Approximate values: calculated results with some random noise added.

Estimated electron Schottky barrier shift ΔφBn for the S_Ge substitutional defect with 2 Ti, 2 Ge and 1 Si nearest neighbors at site 4 in plane 1 of Si0.5Ge0.5/a-Ti0.33(Si,Ge)0.67 interface sample 2 (approximate r²SCAN (VASP, relaxed)): -0.18 eV.
The approximate HSE06+SOC result for the electron Schottky barrier shift ΔφBn of C substituting for Ge in the amorphous layer at the Ti0.50(Si,Ge)0.50/Si0.5Ge0.5 interface (site 3, coordinated by 5 Ti, 1 Ge and 1 Si, sample 13) is -0.2 eV.
Evaluating the electron Schottky barrier shift ΔφBn for As for Ge in plane 1 (site 3, with 1 Ti, 2 Ge and 1 Si as neighbours) at a contact of amorphous Ti0.33(Si,Ge)0.67 on Si0.5Ge0.5, sample 2 with approximate HSE06+SOC gives about -0.30 eV.
This section concerns substitutional In on Si site 4 of plane 3, with 4 Si nearest neighbors, in sample 3 of an amorphous Ti0.50Si0.50 contact to Si, whose electron Schottky barrier shift ΔφBn in approximate HSE06+SOC is about 0.3 eV.
For substitutional In on Si site 4 (1 Ni, 2 Ge and 2 Si neighbors) in plane 2 of the amorphous Ni0.50(Si,Ge)0.50/Si0.5Ge0.5 interface (sample 4), the electron Schottky barrier shift ΔφBn expected from approximate r²SCAN (VASP, relaxed, spin orbit: False) is 0.04 eV.
Based on approximate r²SCAN (Ansatz, on VASP's structure), the electron Schottky barrier shift ΔφBn for Ga_Si at the a-Ti0.50(Si,Ge)0.50/Si0.5Ge0.5 contact (sample 3, plane 2, site 2, neighbours: 2 Ge, 2 Si) is estimated at about 0.28 eV.
According to approximate HSE06+SOC, the electron Schottky barrier shift ΔφBn for Ga_Si at the a-Ti0.50(Si,Ge)0.50/Si0.5Ge0.5 contact (sample 13, plane 3, site 2, neighbours: 1 Ge, 3 Si) equals about 0.28 eV.
For the electron Schottky barrier shift ΔφBn of Sn substituting for Si on the film side of the interface between Si and amorphous Ti0.33Si0.67 (sample 3, site 1, 4-fold coordinated by Si), approximate r²SCAN (VASP, relaxed, force limit: 0.01, spin orbit: False) yields about 0.07 eV.
For the electron Schottky barrier shift ΔφBn of B substituting for Si on the film side of the interface between Si and amorphous Ti0.33Si0.67 (sample 3, site 10, coordinated by 4 Ti and 4 Si), approximate r²SCAN (VASP, relaxed) yields about -0.02 eV.
Estimated electron Schottky barrier shift ΔφBn for substitutional B on Si site 1 of plane 3, with 4 Si nearest neighbors, in sample 3 of an amorphous Co0.50Si0.50 contact to Si (approximate HSE06+SOC): 0.7 eV.
The electron Schottky barrier shift ΔφBn for substitutional As on Si site 1 of plane 4, with 4 Si nearest neighbors, in sample 11 of an amorphous Ti0.50Si0.50 contact to Si, according to approximate HSE06+SOC, is about -0.51 eV.
The predicted electron Schottky barrier shift ΔφBn for P substituting for Ge in the amorphous layer at the Ti0.62(Si,Ge)0.38/Si0.5Ge0.5 interface (site 2, coordinated by 4 Ti, 1 Ge and 1 Si, sample 2), using approximate r²SCAN (VASP, relaxed), is -0.1 eV.
Density functional theory with approximate r²SCAN (VASP, relaxed) puts the electron Schottky barrier shift ΔφBn for Se for Ge in the film (site 35, with 6 Ti and 2 Ge as neighbours) at a contact of amorphous Ti0.50(Si,Ge)0.50 on Si0.5Ge0.5, wide sample 10 at 0.19 eV.
The approximate r²SCAN (VASP, relaxed) prediction for the electron Schottky barrier shift ΔφBn of the amorphous Ti0.50(Si,Ge)0.50 contact to Si0.5Ge0.5 with Ga replacing Ge in the film (wide sample 3, site 15, neighbouring atoms 6 Ti, 1 Ge and 1 Si) is about 0.0 eV.
Applied to the Se-doped a-Ti0.50Si0.50/Si contact (wide-cell sample 7, dopant on Si site 5 in plane 3, with 4 Si neighbors), approximate HSE06+SOC gives the electron Schottky barrier shift ΔφBn as about -0.23 eV.
Approximate HSE06+SOC | wide sample 3 of the contact of amorphous Ti0.50(Si,Ge)0.50 on Si0.5Ge0.5 with Ge replaced by S at plane 5, site 6 (1 Ge and 3 Si neighbours) | electron Schottky barrier shift ΔφBn | -0.73 eV
The short answer is that the approximate r²SCAN (VASP, unrelaxed, k points: 2) electron Schottky barrier shift ΔφBn for As for Si in plane 5 (site 1, with 4 Si as neighbours) at a contact of amorphous Ti0.50Si0.50 on Si, sample 11 is about -0.59 eV.
